Within ML-HSE06 with spin–orbit coupling, the interface of Si₁₋ₓGeₓ (x = 0.03125) with Si₁₋ₓGeₓ (x = 0.59375), pseudomorphic on Ge(001) is found to have a predicted band gap Eg of Si₀.₄₀₆₂₅Ge₀.₅₉₃₇₅ of 0.70 eV.
Within ML-r²SCAN, B₂Mo₅P₇Ru₅ (space group Ima2) is found to have an imaginary part of the interband dielectric function at 2 eV of 24.9.